| crystal | space group | method | ab-plane hole mass [m0] |
|---|---|---|---|
| trigonal Ag₂MgO₂ | P3m1, No. 156 | ML-DFT-r2SCAN | 1.31 |
| trigonal Mg₂O₈P₂Sr | P-3, No. 147 | ML-DFT-r2SCAN | 14.0 |
| trigonal F₆GeKRb | P312, No. 149 | ML-DFT-r2SCAN | 40 |
| tetragonal Al₃AsBa₆O₁₃ | P4₂/m, No. 84 | ML-DFT-r2SCAN | 5.3 |
| trigonal MnO₆PdTe | P-31c, No. 163 | ML-r2SCAN+U | 5.3 |
| PNS | R-3m | ML-r2SCAN+rVV10 | 1.43 |
| tetragonal In₅LiSe₈ | P-42m, No. 111 | ML-r2SCAN+rVV10 | 0.88 |
| tetragonal HfO₄P | I4₁/a, No. 88 | ML-DFT-r2SCAN | 3.05 |
| BaAg2GeS4 | P3121 | ML-r2SCAN+rVV10 | 1.12 |
| rhombohedral HfLi₃S₈Y₃ | R-3m, No. 166 | ML-r2SCAN+rVV10 | 1.22 |
| rhombohedral F₆GeRb₄ | R-3c, No. 167 | ML-r2SCAN+rVV10 | 12.9 |
| tetragonal Br₂Cl₄TeTl₂ | I4/m, No. 87 | ML-r2SCAN+rVV10 | 2.19 |
| trigonal Cr₂Ga₄Se₉ | P-3, No. 147 | ML-r2SCAN+U | 1.70 |
| rhombohedral Br₈GeMg₃ | R-3m, No. 166 | ML-r2SCAN+U+rVV10 | 1.75 |
| rhombohedral CsSbTe₂ | R-3m, No. 166 | ML-r2SCAN+rVV10 | 0.76 |
| trigonal BaCa₂MgO₈Si₂ | P-3m1, No. 164 | ML-DFT-r2SCAN | 4.8 |